# Estimates from a network trained on simulations for possibly hypothetical materials (not calculations)

Ca4ScIn6Sb2N13 (space group P42/nnm), at 300 K by ML-r2SCAN → κ_lat without phonon-isotope scattering 5.9 W/(m·K)
alpha-hafnium nitride iodide, at 300 K by ML-r2SCAN+rVV10 → κ_lat without phonon-isotope scattering 8.5 W/(m·K)
LaRu3IrP12 (space group #148), temperature: 300 by ML-r2SCAN → direction-averaged phonon thermal conductivity of the isotopically pure crystal at room temperature from the Boltzmann transport equation with r2SCAN 7.1 W/(m·K)
BaSnSiSe4 (space group P21/m), at 300 K by ML-r2SCAN+rVV10 → κ_lat without phonon-isotope scattering 0.63 W/(m·K)
Zn7SiAg14Sn7Te30 (space group #121) by ML-r2SCAN+rVV10 → direction-averaged phonon thermal conductivity of the isotopically pure crystal at room temperature from the Boltzmann transport equation with r2SCAN 0.77 W/(m·K)
In2S5 (space group #14), at 300 K by ML-r2SCAN → κ_lat without phonon-isotope scattering 1.04 W/(m·K)
ZnAl2ThSb4 (space group #121), at 300 K by ML-r2SCAN+rVV10 → κ_lat without phonon-isotope scattering 4.2 W/(m·K)
InBaSe (space group R-3m), at 300 K by ML-r2SCAN+rVV10 → κ_lat without phonon-isotope scattering 3.07 W/(m·K)